Properties predicted by machine learning for real and hypothetical materials:

BaLa6O20V4 (P-1, #2) by ML-HSE06 → electronic permittivity 3.83
As3Ge2La2Mg2P3 (C2/m, #12) by ML-r2SCAN and r2SCAN+rVV10 → electronic permittivity 12.0